Machine-learning estimates, not calculations

According to estimated r²SCAN+rVV10, La2Pd2O5(100) [P42/m]/ScAl3C3(0001) [P63/mmc] has a work of separation of 2.22 J/m².